These calculated values have been blurred a little, so none is exact.

According to approximate HSE06, the Eb (Si_{Hf} (q = +1) + Ti_{Hf} (q = +1) ⇌ (Si_{Hf}–Ti_{Hf}) (q = +2), positive if bound) for the complex formed by a Ti-on-Hf substitution and a Si-on-Hf substitution (Ti_{Hf}–Si_{Hf}) in polar orthorhombic HfO₂ (Pca2₁, #29) (remark: the host may rearrange around Si_Hf–Ti_Hf(+2)) equals about 0.3 eV.
The predicted Eb (Nᵢ (q = +2) + Nᵢ (q = +2) ⇌ (Nᵢ–Nᵢ) (q = +4), positive if bound) for interstitial N next to interstitial N in monoclinic HfO2 (P21/c) (remark: N_i can rearrange into a lower defect), using approximate PBE0, is about 0.6 eV.
If you need the Eb (p-type limit, EF = Ev, positive if bound) for F on O's site next to Ga on Mg's site in MgO (Fm-3m), approximate HSE06 gives -0.05 eV.
Entry for the complex formed by an In-on-Ga substitution and a Fe-on-Ga substitution (In_{Ga}–Fe_{Ga}) in β-Ga₂O₃ (C2/m, #12): approximate HSE06 Eb (n-type limit, EF = Ec, positive if bound) = about -0.16 eV.
Q: What is the approximate HSE06 Eb (p-type limit, EF = Ev, positive if bound) for the complex formed by interstitial N and a Zr-on-Al substitution (Nᵢ–Zr_{Al}) in wurtzite AlN? A: about -0.98 eV.
For Hf on Al's site next to Mg on Al's site in theta-Al2O3 (C2/m), the Eb (Hf_{Al} (q = +1) + Mg_{Al} (q = -1) ⇌ (Hf_{Al}–Mg_{Al}) (q = 0), positive if bound) expected from approximate HSE06 is 0.7 eV.
In the approximate PBE0 description of the complex formed by a N-on-O substitution and a C-on-O substitution (N_{O}–C_{O}) in sapphire (Al₂O₃), the Eb (C_{O} (q = +1) + N_{O} (q = 0) ⇌ (C_{O}–N_{O}) (q = +1), positive if bound) is 3.13 eV.
The value we adopt for the approximate HSE06 Eb (p-type limit, EF = Ev, positive if bound) of the complex formed by H at an interstitial site and a Ga-on-Sn substitution (Hᵢ–Ga_{Sn}) in α-SnO is about 1.3 eV.
We report the approximate HSE06 Eb (v_{C} (q = -1) + v_{C} (q = -1) ⇌ (v_{C}–v_{C}) (q = -2), positive if bound) for a vacancy of C next to a vacancy of C in 4H-SiC (P63mc) as about 2.17 eV.
System: F on O's site next to Si on Y's site in cubic Y2O3 (Ia-3); functional: approximate r²SCAN; Eb (F_{O} (q = +1) + Si_{Y} (q = -1) ⇌ (F_{O}–Si_{Y}) (q = 0), positive if bound): 0.97 eV.
For the complex formed by substitutional In and substitutional Al (In_{Ge}–Al_{Ge}) in diamond-cubic Ge, approximate HSE06 gives the Eb (Al_{Ge} (q = -1) + In_{Ge} (q = -1) + h⁺ ⇌ (Al_{Ge}–In_{Ge}) (q = -1), positive if bound) as about -0.4 eV.
At the approximate HSE06 level, the Eb (p-type limit, EF = Ev, positive if bound) for Mg on Zn's site next to a vacancy of O in wurtzite ZnO (P63mc) is about -0.5 eV.
For a system consisting of the complex formed by substitutional Ga and substitutional As (Ga_{Si}–As_{Si}) in Si-I, the approximate r²SCAN Eb (As_{Si} (q = +1) + Ga_{Si} (q = -1) ⇌ (As_{Si}–Ga_{Si}) (q = 0), positive if bound) is about 0.99 eV.
